Estimates for ideal, clean interfaces

Task: estimate the surrogate r2SCAN+rVV10 result for Pm3̄m ThRh₃(100)/Im3̄m Nb(111).
Answer: work of interfacial separation 5.63 J/m²

Q: What does surrogate r2SCAN+rVV10 give for Pm3̄m SrTl(110)/Cmcm Hf₃AlN(021)?
A: The work of interfacial separation is 1.99 J/m².

Q: What does surrogate r2SCAN+rVV10 give for CuPd(110) on Sn-ended CaSnO3(010) (orthorhombic perovskite structure) (remark: this method failed a lab check: a work of adhesion's change between two substrates)?
A: The work of separation (WoS) is 1.74 J/m².

Q: What does surrogate r2SCAN+rVV10 give for I4/mcm V₅Si₃(100)/Pm3̄m LaCd(110)?
A: The work of interfacial separation is 2.74 J/m².

Q: What does surrogate r2SCAN+rVV10 give for Im3̄m W(100)/Fm3̄m BaF₂(111) (remark: this method failed a lab check: work of separation)?
A: The work of interfacial separation is 1.13 J/m².

Task: estimate the surrogate r2SCAN+rVV10 result for P6₃/mmc Tl(101̄1)/Pmc2₁ ScAlN₂(010) [wurtzite (10-10)] (remark: this method failed a lab check: work of separation).
Answer: work of interfacial separation 1.11 J/m²

Task: estimate the surrogate r2SCAN+rVV10 result for Pm3̄m RuAl(100)/Pnma LaAsTe(100) (remark: this method failed a lab check: work of separation).
Answer: work of interfacial separation 3.13 J/m²

Q: What does surrogate r2SCAN+rVV10 give for P3121 BaZnO2(10-10) on I41/amd ScPO4(100)?
A: The work of interfacial separation is 1.51 J/m².

Q: What does surrogate r2SCAN+rVV10 give for R-3m RbHoO2(10-11) on F-43m CdTe(110)?
A: The work of interfacial separation is 0.64 J/m².

Task: estimate the surrogate r2SCAN+rVV10 result for an AgMg(110) coating on LiGaO₂(010) (remark: this method failed a lab check: a work of adhesion's change between two substrates).
Answer: work of separation (WoS) 1.36 J/m²

Q: What does surrogate r2SCAN+rVV10 give for Pm3̄m LaSn₃(100)/Pm3̄m RbAu(110) (remark: this method failed a lab check: work of separation)?
A: The work of interfacial separation is 0.83 J/m².

Q: What does surrogate r2SCAN+rVV10 give for P2₁/c MoO₂(100)/R3̄c Zr₃O(0001)?
A: The work of interfacial separation is 3.83 J/m².

Task: estimate the surrogate r2SCAN+rVV10 result for I4̄2m Cu₂CdSnTe₄(103)/P6₃/mmc CuScO₂(101̄0).
Answer: work of interfacial separation 0.58 J/m²

Q: What does surrogate r2SCAN+rVV10 give for Fm3̄m Co₂MnGe(110)/Fm3̄m Al(110)?
A: The work of interfacial separation is 3.42 J/m².

Q: What does surrogate r2SCAN+rVV10 give for Fd-3m YIr2(110) on I4/mcm Ir3Si(001)?
A: The work of interfacial separation is 4.78 J/m².

Task: estimate the surrogate r2SCAN+rVV10 result for a Cu₃Au(111) coating on O-ended PdCoO₂(0001) (remark: this method has passed no lab check, and failed one on pairs that react).
Answer: work of separation (WoS) 2.51 J/m²

Task: estimate the surrogate r2SCAN+rVV10 result for R3̄m LiPb(112̄0)/R3̄c Ni₃C(011̄2).
Answer: work of interfacial separation 2.44 J/m²

Q: What does surrogate r2SCAN+rVV10 give for Fm3̄m LuN(100)/Cmcm InI(010)?
A: The work of interfacial separation is 0.6 J/m².

Task: estimate the surrogate r2SCAN+rVV10 result for P6₃/mmc Ru(101̄1)/R3̄m Ba₃P₂O₈(0001) (remark: this method failed a lab check: work of separation).
Answer: work of interfacial separation 0.78 J/m²

Task: estimate the surrogate r2SCAN+rVV10 result for P4/nmm ZrS(001)/F4̄3m GaSb(110) (remark: this method failed a lab check: work of separation).
Answer: work of interfacial separation 0.57 J/m²

Q: What does surrogate r2SCAN+rVV10 give for Fddd TiSi₂(010)/Fm3̄m ThN(111)?
A: The work of interfacial separation is 2.75 J/m².

Task: estimate the surrogate r2SCAN+rVV10 result for F4̄3m InP(110)/R3̄m NaYS₂(101̄4).
Answer: work of interfacial separation 0.61 J/m²

Task: estimate the surrogate r2SCAN+rVV10 result for P4/mmm MnGa(001)/Pnma PdGe(011).
Answer: work of interfacial separation 2.67 J/m²

Q: What does surrogate r2SCAN+rVV10 give for P3̄m1 PdTe₂(0001)/P3̄m1 CaMg₂N₂(0001) (remark: this method failed a lab check: work of separation)?
A: The work of interfacial separation is 0.78 J/m².